- ScZn14Mg [I4/mcm]: ML-DFT (r2SCAN) interband contribution to ε_2 at 1.5 eV 52.7
- Pd6YGe [P4/mmm]: ML-DFT (r2SCAN) interband contribution to ε_2 at 1.5 eV 31.2